Surrogate-model predictions

With surrogate r²SCAN+rVV10, we obtain for cubic Li<sub>2</sub>S(110) covered by monoclinic La<sub>2</sub>Si<sub>2</sub>O<sub>7</sub>(011) a work of separation W<sub>sep</sub> of 0.94 J/m2.

Calculations on fluorite ThO<sub>2</sub>(111) covered by trigonal Ta<sub>2</sub>C(0001) with surrogate r²SCAN+rVV10 (remark: this method failed a lab check: work of separation) yield a work of separation W<sub>sep</sub> of 1.71 J/m2.

Calculations on orthorhombic Au<sub>2</sub>O<sub>3</sub>(110) covered by tetragonal ThOS(001) with surrogate r²SCAN+rVV10 yield a work of separation W<sub>sep</sub> of 2.5 J/m2.

Calculations on CsCl-type NdCd(111) covered by orthorhombic IrSi(010) with surrogate r²SCAN+rVV10 yield a work of separation W<sub>sep</sub> of 3.13 J/m2.

With surrogate r²SCAN+rVV10, we obtain for I-4 Ni3P(110) on Fm-3m BaF2(111) (remark: this method failed a lab check: work of separation) a work of separation W<sub>sep</sub> of 0.49 J/m2.

With surrogate r²SCAN+rVV10, we obtain for rhombohedral Th<sub>3</sub>N<sub>4</sub>(01-15) covered by tetragonal TlInTe<sub>2</sub>(100) a work of separation W<sub>sep</sub> of 0.55 J/m2.

Calculations on cubic ZrO<sub>2</sub>(110) covered by fcc Al(110) with surrogate r²SCAN+rVV10 (remark: this method failed a lab check: work of separation) yield a work of separation W<sub>sep</sub> of 1.41 J/m2.

With surrogate r²SCAN+rVV10, we obtain for cubic MgPd(111) covered by fcc Co(111) a work of separation W<sub>sep</sub> of 2.85 J/m2.

Calculations on orthorhombic SrRuO<sub>3</sub>(010) covered by B2 YAg(100) with surrogate r²SCAN+rVV10 yield a work of separation W<sub>sep</sub> of 5.37 J/m2.

With surrogate r²SCAN+rVV10, we obtain for Zr(0001) on N-ended Ta2N(11−21) (ε-Fe2N structure) (remark: this method has passed no lab check, and failed one on pairs that react) a work of separation W<sub>sep</sub> of 4.31 J/m2.

Calculations on Pm-3m Po(100) on Pm-3m Ti3AlC(100) with surrogate r²SCAN+rVV10 yield a work of separation W<sub>sep</sub> of 1.96 J/m2.

With surrogate r²SCAN+rVV10, we obtain for stannite Cu<sub>2</sub>CdGeTe<sub>4</sub>(103) covered by orthorhombic Sr<sub>2</sub>Ta<sub>2</sub>O<sub>7</sub>(010) a work of separation W<sub>sep</sub> of 0.34 J/m2.

Calculations on cubic ZnFe<sub>2</sub>O<sub>4</sub>(110) covered by B20 PdGa(110) with surrogate r²SCAN+rVV10 (remark: this method failed a lab check: work of separation) yield a work of separation W<sub>sep</sub> of 1.77 J/m2.

With surrogate r²SCAN+rVV10, we obtain for trigonal MgBr<sub>2</sub>(0001) covered by fcc Cu(111) (remark: this method failed a lab check: work of separation) a work of separation W<sub>sep</sub> of 0.27 J/m2.

Calculations on tetragonal LaOCl(001) covered by hexagonal WC(10-10) with surrogate r²SCAN+rVV10 (remark: this method failed a lab check: work of separation) yield a work of separation W<sub>sep</sub> of 0.28 J/m2.

Calculations on hexagonal BaAg<sub>5</sub>(11-21) covered by CsCl-type NdCd(110) with surrogate r²SCAN+rVV10 yield a work of separation W<sub>sep</sub> of 1.73 J/m2.

Calculations on trigonal Ti<sub>2</sub>O(10-10) covered by rhombohedral PtTe(0001) with surrogate r²SCAN+rVV10 yield a work of separation W<sub>sep</sub> of 2.51 J/m2.

Calculations on cubic MgRh<sub>2</sub>O<sub>4</sub>(100) covered by tetragonal InGaAs<sub>2</sub>(001) [zincblende (100)] with surrogate r²SCAN+rVV10 yield a work of separation W<sub>sep</sub> of 2.75 J/m2.

With surrogate r²SCAN+rVV10, we obtain for Pmmn Cu3Sn(100) on Fm-3m Au(111) a work of separation W<sub>sep</sub> of 2.04 J/m2.

With surrogate r²SCAN+rVV10, we obtain for Fddd TiSi2(010) on P63/mmc LaSeF(0001) (remark: this method failed a lab check: work of separation) a work of separation W<sub>sep</sub> of 1.14 J/m2.

With surrogate r²SCAN+rVV10, we obtain for orthorhombic SrSi<sub>6</sub>N<sub>8</sub>(100) covered by cubic FeRh(100) (remark: this method failed a lab check: work of separation) a work of separation W<sub>sep</sub> of 2.92 J/m2.

Calculations on tetragonal V<sub>3</sub>B<sub>2</sub>(201) covered by fcc Ag(100) with surrogate r²SCAN+rVV10 yield a work of separation W<sub>sep</sub> of 2.79 J/m2.

With surrogate r²SCAN+rVV10, we obtain for F-43m ZnS(110) on P42/mnm MgF2(110) a work of separation W<sub>sep</sub> of 0.3 J/m2.

With surrogate r²SCAN+rVV10, we obtain for bcc Cr(100) covered by hexagonal PtSn(10-10) a work of separation W<sub>sep</sub> of 2.69 J/m2.